Machine-learning estimates, not calculations

formula; method; remark; interfacial work of separation [J m-2]
Pt₃Sn(111)–VC(001) (rock salt structure) interface; ML-estimated r²SCAN+rVV10; this method has passed no lab check, and failed one on pairs that react; 2.11
In(110) on AlTaO₄(010); ML-estimated r²SCAN+rVV10; this method failed a lab check: work of separation; 0.54
P-3m1 TiSe2(0001) on C2/m In2Si2O7(110); ML-estimated r²SCAN+rVV10; this method failed a lab check: work of separation; 0.32
CuAu₃(100) on TaN(101̄0) [P6̄m2]; ML-estimated r²SCAN+rVV10; -; 1.91